Machine-learning estimates, not calculations

bixbyite In2O3 [Ia-3], Ge on the In site paired with S replacing an O atom; ML-HSE06; binding energy for all-neutral constituents: 0.36 eV
h-BN [P63/mmc], Cd on B's site next to O on N's site; ML-predicted HSE06; binding energy for all-neutral constituents: 6.23 eV
4H-SiC [P63mc], N_i interstitial beside hydrogen substituting for silicon; surrogate HSE06; binding energy (positive if they attract) (between neutral defects): 4.71 eV
monoclinic HfO2 [P21/c], Hf monovacancy directly beside a single Na interstitial; ML-HSE06; binding energy (positive if they attract) (v_Hf(-1) + Na_i(+1) → v_Hf–Na_i(0)): 2.39 eV
zinc-blende InP, interstitial Cr paired with one B atom in place of a host In atom at nearest-neighbour distance; surrogate HSE06; binding energy (positive if they attract) (B_In(0) + Cr_i(0) → B_In–Cr_i(0)): 0.29 eV
wurtzite GaN, Cl at an interstitial site and Y at a site normally held by Ga side by side; ML-estimated HSE06; binding energy, neutral complex from neutral partners: 0.47 eV
alpha-Al2O3 [R-3c], 1NN complex of a single Fe atom replacing Al with a vacant O site; ML-estimated HSE06; binding energy associated with Fe_Al(+1) + v_O(+2) → Fe_Al–v_O(+3): -0.53 eV
β-Ga2O3 [C2/m], Mo_Ga-Si_Ga complex; ML-estimated HSE06; stabilization energy of the pair in Mo_Ga(+1) + Si_Ga(+1) → Mo_Ga–Si_Ga(+2): -0.33 eV
α-quartz SiO2, P-on-O substitution with an interstitial Cu atom as its nearest neighbour; surrogate HSE06; binding energy (positive if they attract) (P_O(-1) + Cu_i(-1) → P_O–Cu_i(-2)): 0.24 eV
monoclinic ZrO2, single Fe interstitial in the first coordination shell of Ti at a site normally held by Zr; ML-predicted HSE06; binding energy of the complex formed via Ti_Zr(-1) + Fe_i(-1) → Ti_Zr–Fe_i(-2): 0.4 eV
germanium, Sb_Ge-Li_i complex; estimated HSE06; binding energy of the pair in charge state 0: -0.08 eV
HfZrO4 [Pc], Mg_Hf-V_Zr complex, an ordered alloy; ML-estimated HSE06; binding energy (positive if they attract) (Mg_Hf(-1) + v_Zr(0) → Mg_Hf–v_Zr(-1)): 1.2 eV
rutile GeO2, interstitial Mn next to interstitial Ni; ML-estimated HSE06; complex binding energy, Mn_i(0) + Ni_i(0) → Mn_i–Ni_i(0): 0.73 eV
C [Fd-3m], nearest-neighbor pair of a C_i interstitial and O in place of one C atom; ML-HSE06; binding energy (positive if they attract) (Fermi level at the conduction band's bottom): 4.66 eV
cuprite Cu2O, substitutional Zn on the Cu sublattice next to substitutional Zr on the Cu sublattice; ML-predicted HSE06; neutral complex dissociation energy: 0.67 eV
Si2N2O [Cmc21], vacant oxygen site paired with an extra, interstitial iron atom; ML-predicted HSE06; reaction energy gain for v_O(0) + Fe_i(+1) → v_O–Fe_i(+1): 1.05 eV
rhombohedral LaAlO3 [R-3c], complex of substitutional carbon on the lanthanum sublattice and a Sr_Al substitution; surrogate HSE06; energy lowering upon pairing, C_La(+1) + Sr_Al(+1) → C_La–Sr_Al(+2): 1.95 eV
C-type Y2O3, interstitial carbon beside an Al_Y substitution; ML-predicted HSE06; pair binding energy (Al_Y(0) + C_i(+2) → Al_Y–C_i(+2)): 1.83 eV
diamond cubic Si [Fd-3m], N on Si's site next to interstitial vanadium (V, which isn't a vacancy); estimated HSE06; binding energy (positive if they attract) (between neutral defects): 2.32 eV
bulk 2H-WS2, Se at a S site paired with a C interstitial; ML-estimated HSE06; defect-pair binding energy for Se_S(0) + C_i(+2) → Se_S–C_i(+2): 0.06 eV
B4 ZnO, carbon substituting for zinc paired with a nitrogen interstitial; ML-estimated HSE06; binding energy with the Fermi level at the conduction band's bottom: 2.66 eV
wurtzite AlN, C-on-Al substitution with Si occupying one Al site as its nearest neighbour; ML-predicted HSE06; neutral binding energy: 2.62 eV
zinc-blende GaAs [F-43m], As on Ga's site next to a vacancy of Ga; surrogate HSE06; binding energy associated with As_Ga(+2) + v_Ga(-2) → As_Ga–v_Ga(0): 1.36 eV
beta-Si3N4, B on Si's site next to a vacancy of Si; surrogate HSE06; binding energy for E_F pinned at the conduction band's bottom: -1.72 eV